ML-r2SCAN+U gives Cu3Mg8O11 [R-3m, no. 166] (at 300 K) a four-phonon share of heat-carrying phonon scattering in per cent of 9.0. ML-r2SCAN+U predicts that Al14O15 [P-1, no. 2] (at 300 K) has a four-phonon share of heat-carrying phonon scattering in per cent of 5.19. ML-DFT (r2SCAN) predicts that LiF2 [Pbca, no. 61] (at 300 K) has a four-phonon share of heat-carrying phonon scattering in per cent of 14.4. ML-DFT (r2SCAN) gives NbTiNaO5 [P21/c, no. 14] (at 300 K) a four-phonon share of heat-carrying phonon scattering in per cent of 12.9. ML-DFT (r2SCAN) predicts that Mo2Tl2O7 [Cmce, no. 64] (at 300 K) has a four-phonon share of heat-carrying phonon scattering in per cent of 23.9. ML-DFT (r2SCAN) gives Ag2SnTeO6 [R3] (at 300 K) a four-phonon share of heat-carrying phonon scattering in per cent of 18.5. ML-DFT (r2SCAN) predicts that PtN2 [Pa-3] (at 300 K) has a four-phonon share of heat-carrying phonon scattering in per cent of 2.32. ML-DFT (r2SCAN) gives La2NdScO6 [Pna21] (at 300 K) a four-phonon share of heat-carrying phonon scattering in per cent of 12.6. ML-DFT (r2SCAN) gives ReTl2O5 [P321, no. 150] (at 300 K) a four-phonon share of heat-carrying phonon scattering in per cent of 23.1. ML-DFT (r2SCAN) gives Bi8Sr3BaO16 [P1, no. 1] (at 300 K) a four-phonon share of heat-carrying phonon scattering in per cent of 15.6. ML-DFT (r2SCAN) predicts that Ca3MoN4 [C2/m] (at 300 K) has a four-phonon share of heat-carrying phonon scattering in per cent of 5.9. ML-DFT (r2SCAN) predicts that Cr2TlRbO8 [P-3, no. 147] (at 300 K) has a four-phonon share of heat-carrying phonon scattering in per cent of 28.3.